Estimated by a model fitted to DFT

Within estimated r2SCAN, the interstitial P atom [+3] in monoclinic HfO2 is found to have an activation energy for migration of 2.5 eV.
Co migration by the vacancy mechanism in SiC (P63mc) (4H, on Si's site, paired with a vacancy of Si, charge 0) was studied in ML-predicted HSE06, where its activation energy for migration equals 4.48 eV.